Learned estimates of DFT results for known or invented materials (not calculations)

Calculations on Ca2IrGaAl4 (space group Amm2) with ML-r2SCAN yield a reflectance (450 nm) of 48 %.

Calculations on YCr6P4 (space group P-6m2) with ML-r2SCAN yield a reflectance (450 nm) of 46 %.

With ML-r2SCAN, we obtain for La6Cu3Ni18As11 (space group P-4m2) a reflectance (450 nm) of 42 %.

Calculations on SrLaY2Al3Pd2 (space group P3m1) with ML-r2SCAN yield a reflectance (450 nm) of 48 %.

Calculations on Ca5Sn3Rh3Au (space group Pmma) with ML-r2SCAN yield a reflectance (450 nm) of 45 %.

Calculations on ErCr2Sn2 (space group I4/mmm) with ML-r2SCAN yield a reflectance (450 nm) of 46 %.

With ML-r2SCAN, we obtain for Ca4PdMn3 (space group Pmm2) a reflectance (450 nm) of 49 %.

With ML-r2SCAN, we obtain for YNiGa (space group Pnma) a reflectance (450 nm) of 49 %.

Calculations on SrIrAl4Si2 (space group P4/mmm) with ML-r2SCAN yield a reflectance (450 nm) of 49 %.

With ML-r2SCAN, we obtain for In7GaCuAg14Au21 (space group Cmmm) a reflectance (450 nm) of 65 %.

Calculations on YCrAg (space group P-1) with ML-r2SCAN yield a reflectance (450 nm) of 49 %.

Calculations on Y2Zn2Ga3 (space group C2/m) with ML-r2SCAN yield a reflectance (450 nm) of 55 %.

Calculations on Ti5Mo3 (space group Pmm2) with ML-r2SCAN yield a reflectance (450 nm) of 54 %.

With ML-r2SCAN, we obtain for Ti4PdPt (space group P4/mmm) a reflectance (450 nm) of 56 %.

Calculations on Ba5Sn5Sb (space group P-6m2) with ML-r2SCAN yield a reflectance (450 nm) of 46 %.

With ML-r2SCAN, we obtain for NiPt2Ge3 (space group C2/m) a reflectance (450 nm) of 51 %.

Calculations on Mg2InZn (space group P2_1/m) with ML-r2SCAN yield a reflectance (450 nm) of 82 %.

With ML-r2SCAN, we obtain for Na3BaSi3 (space group C2/m) a reflectance (450 nm) of 39 %.

With ML-r2SCAN, we obtain for Sc4Rh2CuZn (space group R-3m) a reflectance (450 nm) of 34 %.

With ML-r2SCAN, we obtain for MgPb3 (space group P-6m2) a reflectance (450 nm) of 80 %.

With ML-r2SCAN, we obtain for Tb4GaN3 (space group P6_3/mmc) a reflectance (450 nm) of 27 %.

Calculations on BaNi2Al9 (space group P6/mmm) with ML-r2SCAN yield a reflectance (450 nm) of 64 %.

Calculations on Sr2In2SiAgSn2 (space group Pmm2) with ML-r2SCAN yield a reflectance (450 nm) of 58 %.

Calculations on Mg3Ru2PdGe3 (space group P-62m) with ML-r2SCAN yield a reflectance (450 nm) of 42 %.